ML estimates (not calculations).

ML-r²SCAN+rVV10 run on ZnIn2TeSe3 (P2/m) finished: bulk modulus = 32.3 GPa
ML-HSE06 + spin-orbit coupling run on AlxGa1−xP (x = 0.125)/AlP, pseudomorphic on In0.1875Al0.6875Ga0.125P(110) (remark: this method failed a lab check) finished: electron barrier from the first layer into the second = -0.47 eV
ML-r²SCAN with HSE06 band edges run on monoclinic AgAlTeS (Cc), silver-site strontium (remark: further charges may be stable) finished: transition level above valence band (+1/0) = 2.32 eV
ML-r2SCAN run on V6FeZn (Pm-3) finished: shear modulus = 92 GPa
ML-HSE06 run on monoclinic C10H18MnN2O8 (P21/c) finished: estimated band gap = 3.94 eV
ML-r2SCAN run on amorphous 91.3SiO2-4.3Sc2O3-4.3Al2O3 (mol%) (remark: a learned potential made the glass) finished: formation energy = -2.97 eV/atom
an ML model of the study of adsorption in HSE06+D4 (starting from r²SCAN's structures) run on Sc4TaN5 (C2/m), (31-2) surface finished: adsorption energy of O by HSE06+D4 = -0.93 eV
ML-r2SCAN run on amorphous H56Si44 oxide (remark: a learned potential made the glass) finished: static dielectric constant = 4.32
ML-HSE06 run on tetragonal Y4O(SeO4) (I-4) finished: estimated band gap = 3.66 eV
ML-r2SCAN run on monoclinic Sc4Ti3O12 (Pc), neutral oxygen vacancy defect, in the oxygen-rich limit finished: formation energy = 5.78 eV
ML-HSE06 run on monoclinic Al2Si5O13 (C2/c) finished: estimated band gap = 6.91 eV
ML-r2SCAN run on monoclinic Ca2Pd2Pt (C2/c) finished: shear modulus = 29.7 GPa
ML-r2SCAN run on monoclinic LaYbCr2S6 (C2/m), T = 300 K finished: isotopically pure lattice thermal conductivity = 3.7 W/(m K)
ML-r²SCAN+rVV10 with HSE06 band edges run on CuZn (110)/LaInO3 (010) (orthorhombic perovskite type) stack finished: electron barrier = 1.89 eV
ML-HSE06 run on C13H21NO2 (P-1) finished: electronic permittivity = 2.52
ML-r2SCAN run on Ba14In6ReO6 (Pmmm) finished: mean linear thermal expansion at 300 K = 16.3 ppm/K
ML-r2SCAN run on AsIn2F4 (I4/mmm) finished: plasma frequency = 3.69 eV
ML-r²SCAN+rVV10 with HSE06 band edges run on hexagonal K6Na3GaSb4 (P63/mmc), antimony-site oxygen (remark: further charges may be stable) finished: transition level above valence band (0/-1) = 1.22 eV
an ML model of a learned potential run on amorphous Ti52S42Sc6 oxide finished: density = 3.51 g/cm³
ML-r2SCAN run on trigonal LaBiHf2O7 (P3121) finished: static dielectric constant = 54.0
ML-r2SCAN run on VPt on top of SiGe (100) finished: interface energy = 0.37 J/m²
ML-r²SCAN+rVV10 run on a-Si0.7Ta0.22Y0.08O1.531N0.359 (remark: a learned potential made the glass) finished: formation energy = -2.63 eV/atom
ML-HSE06 run on Ca2CdSeS2 (Cmcm) finished: estimated band gap = 3.03 eV
ML-r2SCAN run on HfNAt (Pmmn), at 300 K finished: isotopically pure lattice thermal conductivity = 6.8 W/(m K)